Estimates, from a fitted model

Each compound, then its ML-estimated Young's modulus [GPa]
Gd₂Si₈Pd is 141
AlH₆ is 13.9
CrNaF is 87
Sn₅LaTiTaNbHf is 147
Ta0.16Fe0.84 is 238
Al₁.₉₉Pt₂.₀₁ is 222
Co₁₆Fe₆Si₇ is 225
TeNb₄CF₄ is 122
Cu₂Ga₀.₁₅Ge₀.₈₅Se₃ is 57
Na4Co2Te5 is 26.2
Ta₃.₃₉V₄.₆₁O₀.₀₂ is 134
SnAl₃ is 65
CuInGeSbS₃ is 57
P₃Pt₂ is 179
Er₀.₆₆₇Yb₀.₆₆₇Lu₀.₆₆₀₃Ga₀.₀₀₆₇Si₂O₇ is 193
ScTe2 is 70
Hf₀.₂Nb₀.₈O₂ is 223
CuCoCr is 208
Ag2S0.93Se0.07 is 27.3
NaSc₁.₈₄Sb₀.₁₆O₄ is 160
Ga₃NiEu₂ is 78
Ta₀.₁V₀.₉C is 464
Sm₆Ge₈Mn₂O₂₇ is 124
Ta0.35Sb0.65 [Im-3m] is 187
PbS2O5 is 41.0
NiIr₃ is 417
CSN is 14.2
In(NO₃)₃ (indium nitrate) is 21.1
Ca₆Cr₂N₅.₉C₀.₁H is 125
Cu₉Ga₄ is 143
NbSc₂LaO₇ is 197
VNbTiZrHfC₅ [No. 225] is 429